Machine-learning estimates, not calculations

When Cmcm Zr3AlN(001) on P63/mmc Zr(0001) is calculated with surrogate r²SCAN+rVV10, the work of separation is 3.6 J m⁻².
When orthorhombic Cu3PSe4 (010) deposited on hexagonal Li3P (10-10) is calculated with surrogate r²SCAN+rVV10, the work of separation is 0.6 J m⁻².
When hexagonal Sc5Si3 (0001) deposited on tetragonal FeNi (001) is calculated with surrogate r²SCAN+rVV10, the work of separation is 3.6 J m⁻².
When PtCoO2 (01−12) (delafossite structure) covered by Fe (110) is calculated with surrogate r²SCAN+rVV10 (remark: this method has passed no lab check, and failed one on pairs that react), the work of separation is 3.4 J m⁻².